Surrogate-model predictions

Compound; Symmetry; Case; Method; Result
cubic InP; F4̄3m, no. 216; Al_In-Si_In pair; ML-estimated HSE; binding energy (positive if they attract) (Fermi level at the conduction band's bottom) -0.06 eV
monoclinic HfO₂; -; Ti_Hf-Cuᵢ pair; ML-HSE; binding energy (positive if they attract) (Ti_Hf(-1) + Cu_i(-1) → Ti_Hf–Cu_i(-2)) 0.27 eV
alpha-quartz O₂Si; P3₂21, no. 154; Ge_Si-Nᵢ pair; estimated HSE; binding energy (positive if they attract) (Ge_Si(0) + N_i(-1) → Ge_Si–N_i(-1)) 0.33 eV
diamond cubic Si; -; Feᵢ-Oᵢ pair; ML-estimated HSE; binding energy (positive if they attract) (Fe_i(0) + O_i(0) → Fe_i–O_i(0)) 0.43 eV